Crystal & Space group & System & Functional & Result \\
\hline
Ag$_2$MgZrSe$_4$ & I$\bar{4}$ & temperature: 300 & ML-r2SCAN+rVV10 & isotopically pure average lattice thermal conductivity at 300 K (r2SCAN, BTE) 0.47 W/m·K \\
Ga$_2$Fe$_2$GeO$_8$ & C2/m & - & ML-DFT (r2SCAN) & isotopically pure average lattice thermal conductivity at 300 K (r2SCAN, BTE) 15.3 W/m·K \\
MnSn8PbSe6S4 & P3 & - & ML-r2SCAN+rVV10 & isotopically pure average lattice thermal conductivity at 300 K (r2SCAN, BTE) 0.69 W/m·K \\
HgBe$_3$Te$_4$ & I$\bar{4}$2m & absolute temperature 300 K & ML-r2SCAN+rVV10 & isotopically pure lattice thermal conductivity 5.6 W/m·K \\
PtP$_2$O$_6$ & P$\bar{3}$m1 & absolute temperature 300 K & ML-DFT (r2SCAN) & isotopically pure lattice thermal conductivity 20.5 W/m·K \\
KGe$_3$As$_3$ & Pnma & temperature: 300 & ML-DFT (r2SCAN) & isotopically pure average lattice thermal conductivity at 300 K (r2SCAN, BTE) 2.35 W/m·K \\
TiCu$_4$Po$_4$ & P$\bar{4}$3m & temperature: 300 & ML-r2SCAN+rVV10 & isotopically pure average lattice thermal conductivity at 300 K (r2SCAN, BTE) 3.19 W/m·K \\
Mg2HfTe4 & C2/m & at 300 K & ML-r2SCAN+rVV10 & isotopically pure lattice thermal conductivity 1.77 W/m·K \\
NaAlO2 & Pna21 & temperature: 300 & ML-DFT (r2SCAN) & isotopically pure average lattice thermal conductivity at 300 K (r2SCAN, BTE) 9.8 W/m·K \\
Na2SrV4O12 & P4/nbm & at 300 K & ML-DFT (r2SCAN) & isotopically pure lattice thermal conductivity 1.67 W/m·K \\
Ag2In2S3Se & C2 & - & ML-r2SCAN+rVV10 & isotopically pure average lattice thermal conductivity at 300 K (r2SCAN, BTE) 0.56 W/m·K \\
Ba3Mo2O9 & R-3c & at 300 K & ML-DFT (r2SCAN) & isotopically pure lattice thermal conductivity 1.22 W/m·K \\
La$_2$UO$_6$ & P2$_1$2$_1$2$_1$ & absolute temperature 300 K & ML-DFT (r2SCAN) & isotopically pure lattice thermal conductivity 2.28 W/m·K \\
C$_9$H$_7$NS$_2$ & P2$_1$/c & temperature: 300 & ML-DFT (r2SCAN) & isotopically pure average lattice thermal conductivity at 300 K (r2SCAN, BTE) 1.39 W/m·K \\
Y$_4$Hf$_3$O$_{12}$ & P$\bar{1}$ & - & ML-DFT (r2SCAN) & isotopically pure average lattice thermal conductivity at 300 K (r2SCAN, BTE) 6.3 W/m·K \\
ordered Zn$_{0.5}$Cd$_{0.5}$Se & P$\bar{4}$m2 & - & ML-r2SCAN+rVV10 & isotopically pure average lattice thermal conductivity at 300 K (r2SCAN, BTE) 7.0 W/m·K \\
GdAlSeO$_6$ & Cm & absolute temperature 300 K & ML-DFT (r2SCAN) & isotopically pure lattice thermal conductivity 9.6 W/m·K \\
Al2CTe & I-42d & - & ML-DFT (r2SCAN) & isotopically pure average lattice thermal conductivity at 300 K (r2SCAN, BTE) 22.6 W/m·K \\
kesterite Ag$_2$ZnSnTe$_4$ & - & absolute temperature 300 K & ML-r2SCAN+rVV10 & isotopically pure lattice thermal conductivity 1.49 W/m·K \\
SmOI & P4/nmm & absolute temperature 300 K & ML-DFT (r2SCAN) & isotopically pure lattice thermal conductivity 5.3 W/m·K \\
SrLu$_2$HfS$_6$ & P2$_1$/c & absolute temperature 300 K & ML-r2SCAN+rVV10 & isotopically pure lattice thermal conductivity 2.06 W/m·K \\
Li6In4Bi2Se3S9 & C2 & at 300 K & ML-r2SCAN+rVV10 & isotopically pure lattice thermal conductivity 1.64 W/m·K \\
RbSnO(AsO4) & P212121 & at 300 K & ML-r2SCAN+U & isotopically pure lattice thermal conductivity 1.57 W/m·K \\
Sr10Ni5P2Pt3O30 & R-3m & at 300 K & ML-r2SCAN+U & isotopically pure lattice thermal conductivity 1.29 W/m·K \\
CsGaTe$_2$ & P6$_3$mc & absolute temperature 300 K & ML-DFT (r2SCAN) & isotopically pure lattice thermal conductivity 0.59 W/m·K \\
Sr$_2$PdGe$_2$O$_8$ & C2/m & absolute temperature 300 K & ML-DFT (r2SCAN) & isotopically pure lattice thermal conductivity 6.2 W/m·K \\
Ca3MgGeN4 & Pnna & at 300 K & ML-DFT (r2SCAN) & isotopically pure lattice thermal conductivity 5.1 W/m·K \\
K2Sr2Ge2O7 & P-3m1 & at 300 K & ML-DFT (r2SCAN) & isotopically pure lattice thermal conductivity 1.62 W/m·K \\
Ge(SO$_4$)$_2$ & C2/c & absolute temperature 300 K & ML-r2SCAN+rVV10 & isotopically pure lattice thermal conductivity 2.79 W/m·K \\
AgGaAl$_4$Te$_8$ & P$\bar{4}$2m & absolute temperature 300 K & ML-DFT (r2SCAN) & isotopically pure lattice thermal conductivity 2.69 W/m·K \\
Ca3Al2InSb2As3 & P21/m & at 300 K & ML-r2SCAN+rVV10 & isotopically pure lattice thermal conductivity 2.16 W/m·K \\
ZnGeSeO$_6$ & P321 & - & ML-DFT (r2SCAN) & isotopically pure average lattice thermal conductivity at 300 K (r2SCAN, BTE) 7.9 W/m·K \\